Properties predicted by machine learning for materials that may not exist (not simulated directly):

With ML-DFT (r2SCAN), we obtain for tetragonal potassium metagallate (100) [I41/amd] an ionisation energy of 4.57 eV.